Approximate values from a learned model for materials that may not exist (not first-principles results):

ML-DFT-r2SCAN gives cubic Mo8N7 in Fm-3m a ħω_p (r²SCAN) of 3.40 eV.
ML-DFT-r2SCAN gives HfCo2Zn in P4/mmm a plasma frequency of 2.53 eV.
ML-DFT-r2SCAN predicts that cubic Ti6PtPb in F4_132 has a plasma frequency of 1.67 eV.
ML-DFT-r2SCAN predicts that orthorhombic La2Al3 in Fdd2 has a plasma frequency of 2.17 eV.
ML-DFT-r2SCAN predicts that Rh4Cu2AlSn in P4/mmm has a plasma frequency of 4.78 eV.
ML-r2SCAN+rVV10 gives CaPd2In in R-3m a plasma frequency of 6.19 eV.
ML-DFT-r2SCAN predicts that orthorhombic ZnIn6Au in Amm2 has a plasma frequency of 7.61 eV.
ML-DFT-r2SCAN gives orthorhombic La3Zn9In9Cu10Rh3 in Pmma a plasma frequency of 3.41 eV.
ML-DFT-r2SCAN gives Cu12MoSn3 in Pmmm a plasma frequency of 3.87 eV.
ML-DFT-r2SCAN gives Cr2Ni5Ru in P-1 a plasma frequency of 2.65 eV.
ML-DFT-r2SCAN predicts that triclinic Ni3Rh2Pt6 in P-1 has a plasma frequency of 4.27 eV.
ML-DFT-r2SCAN gives tetragonal Ca2CuCo4Sn3 in P-4m2 a plasma frequency of 2.20 eV.
ML-DFT-r2SCAN predicts that tetragonal BaCo11 in I4_1/amd has a plasma frequency of 3.39 eV.
ML-r2SCAN+rVV10, from the Fermi surface predicts that In2Ga14Te7S in R-3m has an average unscreened plasma frequency of 1.88 eV.
ML-DFT-r2SCAN predicts that tetragonal ScAu2Zn in P4/mmm has a plasma frequency of 6.31 eV.
ML-DFT-r2SCAN predicts that tetragonal FeZn8 in I4/mmm has a plasma frequency of 5.63 eV.
ML-DFT-r2SCAN predicts that orthorhombic Hf6Mo5Al in Immm has a plasma frequency of 4.16 eV.
ML-DFT-r2SCAN gives trigonal MgRu8Ga23 in P-31m a plasma frequency of 2.63 eV.
ML-DFT-r2SCAN predicts that monoclinic Ni2Rh6Pt in C2/m has a plasma frequency of 4.79 eV.
ML-r2SCAN+rVV10 gives tetragonal LaSBi2 in P4/m a plasma frequency of 4.72 eV.
ML-DFT-r2SCAN predicts that rhombohedral Ga2ZnCo3 in R3 has a plasma frequency of 2.93 eV.
ML-DFT-r2SCAN predicts that monoclinic Mg3ScNb6Co6 in P2_1/c has a plasma frequency of 1.93 eV.
ML-DFT-r2SCAN gives tetragonal Ba4Mg8Mn3In17Ni6 in P4/mbm a plasma frequency of 2.60 eV.
ML-DFT-r2SCAN predicts that tetragonal Sc2AsSe in P4/mmm has a plasma frequency of 4.59 eV.